Predictions of a model fitted to DFT for known or invented materials.

We ran ML-HSE06 hybrid DFT on Nd1 O4 Rb5 (Pmmn) and found that its formation energy from the elements is -1.59 eV/atom.
When Tl2FeCl3F (Immm) is calculated with ML-HSE06 hybrid DFT, the optical permittivity ε_opt is 3.92.
When a TbTe (100)/Ba3Nb2O8 (01-12) stack is calculated with ML-r²SCAN+rVV10 with HSE06 band edges (remark: this method failed a lab check; 4f levels left out), the n-SBH is 0.94 eV.
When bilayer Cr2CoCl4 is calculated with ML-r²SCAN+rVV10 (remark: this method failed a lab check), the W_sep is 0.223 J/m².
We ran ML-r2SCAN meta-GGA on Cs2HgGeTe4 (P21) and found that its shear modulus G is 5.6 GPa.
When the dilute limit of Rh doping in fcc Au is calculated with ML-r2SCAN meta-GGA, the enthalpy of solution from the pure element is 0.53 eV.
We ran ML-r²SCAN+rVV10 on Al3 Cu1 (Pnma) and found that its formation energy from the elements is -0.09 eV/atom.
When an a-Hf0.6La0.4O1.31N0.33/GaN stack is calculated with ML-r²SCAN with hybrid band edges (remark: a learned potential made the glass; this method failed a lab check), the conduction-edge offset (insulator minus the semiconductor) is 1.45 eV.
We ran ML-r²SCAN+rVV10 with HSE06 band edges on a substitutional Nd impurity at the Hg site in Hg3 S4 Te2 Zn3 (P-1) (remark: further charges may be stable; 4f levels left out) and found that its (+/0) thermodynamic transition level above the valence band edge is 1.15 eV.
We ran ML-r2SCAN meta-GGA on melt-quenched amorphous 65.5MgO-21.2Y2O3-13.3SiO2 (mol%) (remark: a learned potential made the glass) and found that its formation energy per atom (ΔE_f) is -3.18 eV/atom.
When a-Cu64Ti36 is calculated with ML-r2SCAN meta-GGA (remark: a learned potential made the glass), the gravimetric density is 7.04 g/cm^3.
When the (100) Al7 Ga4 Hf6 Mn1 Ra1 surface (P4mm) is calculated with ML-DFT (PBEsol), the work function Φ is 3.74 eV.
We ran ML-r²SCAN+rVV10 on Ga2 Sb2 Sr1 (P63/mmc) and found that its shear modulus G is 31.3 GPa.
We ran ML-r²SCAN with HSE06 band edges on a substitutional vanadium impurity at the Zr site in ordered PbZr0.5Ti0.5O3 (R3m) (remark: further charges may be stable) and found that its (0/-) thermodynamic transition level above the valence band edge is 2.48 eV.
We ran ML-r2SCAN meta-GGA on B2 Mg1 S4 (P21/c) and found that its bulk modulus B_0 is 53 GPa.
When the (101) Au3 Mn1 Si2 surface (P4/mmm) is calculated with ML-r2SCAN meta-GGA, the NH3 adsorption energy (r2SCAN) is -0.91 eV.